Values estimated by a neural network for possibly hypothetical materials (not calculations)

ML-r2SCAN meta-GGA gives Ca3 P1 Sb1 (Pmmn) an Eg (r2SCAN, no SOC) of 1.09 eV. ML-r2SCAN meta-GGA gives Li5 Nb1 O5 (C2/c) an Eg (r2SCAN, no SOC) of 4.05 eV. ML-r2SCAN meta-GGA gives Ac6 Br1 H8 Na1 O4 (C2/c) an Eg (r2SCAN, no SOC) of 1.09 eV. ML-r2SCAN meta-GGA gives TlBiF6 (R-3m) an Eg (r2SCAN, no SOC) of 2.96 eV. ML-r2SCAN meta-GGA predicts that Ca2 O6 Pd1 Ti1 (P21/c) has an Eg (r2SCAN, no SOC) of 1.27 eV. ML-r2SCAN meta-GGA gives scandium iodate (P63) an Eg (r2SCAN, no SOC) of 4.15 eV. ML-r2SCAN meta-GGA predicts that lithium chloride (Pa-3) has an Eg (r2SCAN, no SOC) of 6.84 eV. ML-r2SCAN meta-GGA predicts that Cl2 Cr12 H26 N2 O4 Pd1 (P-1) has an Eg (r2SCAN, no SOC) of 0.74 eV. ML-r2SCAN meta-GGA predicts that Sr2AsH (P4/nmm) has an Eg (r2SCAN, no SOC) of 1.51 eV. ML-r2SCAN meta-GGA predicts that Al1 Ge2 La1 O7 (P21/c) has an Eg (r2SCAN, no SOC) of 4.32 eV. ML-r2SCAN meta-GGA gives C9H16B9CoGe2 (P-1) an Eg (r2SCAN, no SOC) of 1.98 eV. ML-r2SCAN meta-GGA predicts that PbFCl-type calcium hydride bromide has an Eg (r2SCAN, no SOC) of 4.23 eV. ML-r2SCAN meta-GGA predicts that CsAgCl6 (P-1) has an Eg (r2SCAN, no SOC) of 1.36 eV. ML-r2SCAN meta-GGA predicts that Ge1 O5 Sn1 Sr1 (P21/c) has an Eg (r2SCAN, no SOC) of 3.17 eV. ML-r2SCAN meta-GGA gives RbK2Au3Si2 (R-3m) an Eg (r2SCAN, no SOC) of 0.87 eV. ML-r2SCAN meta-GGA predicts that Ag2 As1 Na4 Sb1 (Amm2) has an Eg (r2SCAN, no SOC) of 0.91 eV.